Surrogate-model predictions

the TiO₂(100) (rutile structure)–Ti(0001) interface was studied in ML-estimated r2SCAN+rVV10 (remark: this method failed a lab check: a work of adhesion's change between two substrates), where its ideal work of separation (W_sep) equals 3.29 J/m2.
Within ML-estimated r2SCAN+rVV10, Fm-3m PbSe(110) on P4mm BaTiO3(210) is found to have a separation work of 0.87 J/m2.
Within ML-estimated r2SCAN+rVV10, a chalcopyrite CaGeN₂(001)/cubic C(100) junction is found to have a separation work of 4.25 J/m2.
Within ML-estimated r2SCAN+rVV10, Ca(001) on GaN(10−10) (wurtzite structure) (remark: this method failed its lab check) is found to have an ideal work of separation (W_sep) of 2.01 J/m2.
Pt3Sn(111) on Nb2O5(110) (B-type pentoxide structure) was studied in ML-estimated r2SCAN+rVV10 (remark: this method failed a lab check: a work of adhesion's change between two substrates), where its ideal work of separation (W_sep) equals 0.95 J/m2.
Within ML-estimated r2SCAN+rVV10, a CsCl-type NdZn(111)/delafossite CuCrO₂(112̄0) junction (remark: this method failed a lab check: work of separation) is found to have a separation work of 2.22 J/m2.
Within ML-estimated r2SCAN+rVV10, a cubic Ta₃Al₂C(110)/cubic NiAl(110) junction is found to have a separation work of 3.47 J/m2.
Within ML-estimated r2SCAN+rVV10, an antifluorite Ir₂P(111)/antifluorite Na₂Te(110) junction (remark: this method failed a lab check: work of separation) is found to have a separation work of 1.08 J/m2.
Pm-3n Nb3Sn(111) on Fddd TiSi2(010) was studied in ML-estimated r2SCAN+rVV10, where its separation work equals 3.68 J/m2.
Within ML-estimated r2SCAN+rVV10, a rhombohedral LaAlO₃(0001)/monoclinic ZnSiO₃(100) junction is found to have a separation work of 1.71 J/m2.
Within ML-estimated r2SCAN+rVV10, a scheelite-type ZrGeO₄(112)/cubic PbTe(110) junction is found to have a separation work of 0.76 J/m2.
a cubic TmAu(111)/rhombohedral Cs₂O(0001) junction was studied in ML-estimated r2SCAN+rVV10 (remark: this method failed a lab check: work of separation), where its separation work equals 0.57 J/m2.